formula & space group & method & remark & result \\
\hline
a-Si$_{0.7}$Be$_{0.3}$O$_{1.7}$ on WS$_{2}$ monolayer & - & ML-r2SCAN with hybrid band edges & a learned potential made the glass; this method failed a lab check & electron barrier height 2.8 eV \\
Y$_{4}$SrSi$_{3}$O$_{13}$ & P6$_{3}$ & ML-r2SCAN & - & ΔE$_{f}$ -3.6 eV per atom \\
Ti$_{24}$Sb$_{8}$AsS$_{3}$ & P$\bar{6}$2m & ML-r2SCAN+rVV10 & without LO-TO splitting & highest optical phonon frequency at Γ 395 cm^-1 \\
amorphous Si96Zr4 oxide & - & ML-r2SCAN & a learned potential made the glass & static dielectric constant 4.0 \\
amorphous Si65Al24Y11 oxide & - & ML-r2SCAN & a learned potential made the glass & energy of formation -3.0 eV per atom \\
Ba3ZnCd8Hg4Sb16 & C2/c & ML-r2SCAN & - & ε$_{inf}$ 19 \\
Mn on amorphous HfO2 & - & ML-r2SCAN & a learned potential made the glass & work of separation with slabs frozen at the interface geometry 2.9 J/m² \\
ScBi$_{3}$Se$_{6}$ & P2$_{1}$/m & ML-r2SCAN+rVV10 & - & rigidity modulus 15 GPa \\